Estimated by a model fitted to DFT

4H-SiC, first-neighbour pair formed by a single S atom replacing C and a single As atom replacing Si by ML-HSE06 => complex binding energy, As_Si(+1) + S_C(0) → As_Si–S_C(+1) 1.05 eV
monoclinic HfO2 (P21/c), titanium on the hafnium site paired with interstitial iron by ML-estimated HSE06 => stabilization energy of the pair in Ti_Hf(0) + Fe_i(+3) → Ti_Hf–Fe_i(+3) 0.45 eV
α-BeO, C substituting for Be directly beside the V_O defect by estimated HSE06 => pair binding energy at total charge +4 -2.24 eV
β-Ga2O3, Nb_Ga-Li_i complex by ML-predicted HSE06 => energy gain upon Nb_Ga(0) + Li_i(+1) → Nb_Ga–Li_i(+1) 0.1 eV
2H-AlN, C_N-Mn_Al complex by estimated HSE06 => binding energy of the +1 complex 1.68 eV
zinc-blende BN, one Be atom in place of a host B atom directly beside the Fe interstitial by ML-HSE06 => complex binding energy with E_F at the conduction band's bottom 0.3 eV
A-type La2O3, nearest-neighbour configuration of interstitial Na and one Si atom in place of a host O atom by ML-estimated HSE06 => defect-pair binding energy for Si_O(-1) + Na_i(+1) → Si_O–Na_i(0) 0.43 eV
zinc-blende InP, complex of Ga substituting for In and substitutional Y on the In sublattice by surrogate HSE06 => binding energy for Ga_In(0) + Y_In(0) → Ga_In–Y_In(0) 0.02 eV
cuprite Cu2O, Si substituting for Cu and substitutional Zr on the Cu site on neighbouring sites by surrogate HSE06 => defect-pair binding energy for Si_Cu(0) + Zr_Cu(0) → Si_Cu–Zr_Cu(0) 0.9 eV
germanium, zinc replacing a germanium atom paired with an O_i interstitial by estimated HSE06 => complex binding energy, Zn_Ge(-2) + O_i(0) + h⁺ → Zn_Ge–O_i(-1) 0.13 eV
α-Al2O3, As on Al's site next to Fe on Al's site by ML-estimated HSE06 => pair binding energy at total charge -3 -0.26 eV
tetragonal SrTiO3, Ge on Sr's site next to interstitial Fe by ML-predicted HSE06 => binding energy, neutral complex from neutral partners 0.83 eV
silicon, interstitial Fe atom paired with the Cu interstitial at nearest-neighbour distance by ML-estimated HSE06 => pair binding energy at total charge +1 0.31 eV
C (Fd-3m), B at a site normally held by C immediately neighbouring one K atom in an interstitial position by surrogate HSE06 => binding energy (positive if they attract) (between neutral defects) 6.54 eV
cubic CaF2, complex of Nb at a Ca site and a F interstitial by surrogate HSE06 => fixed-charge binding energy for Nb_Ca(-1) + F_i(-1) → Nb_Ca–F_i(-2) -0.12 eV
InGaZnO4 (P2/m), aluminum at a gallium site paired with substitutional magnesium on the indium sublattice, an ordered alloy by ML-predicted HSE06 => binding energy of the -1 complex 0 eV